- ErPtSi (space group I4₁md, tetragonal): ML-r2SCAN plasma frequency 4.2 eV